According to ML-r2SCAN, quasi-harmonic to first order, Lu2 Mo1 O6 (P2/c, monoclinic) has a mean linear thermal expansion coefficient at room temperature from r2SCAN of 7.9 ppm/K. According to ML-r2SCAN with HSE06 band edges, Mg on Ga's site in Mg3VZn2Ga2N7 (Fmm2) (remark: further charges may be stable) has an acceptor level (0/-) above Ev of 0.37 eV. At the ML-PBEsol level, S8 Ti3 V1 (R-3m, rhombohedral) shows an estimated band gap of 0.00 eV. At the ML-r2SCAN level, Cr/AlN(0001) shows an energy per unit interface area of 3.21 J m-2.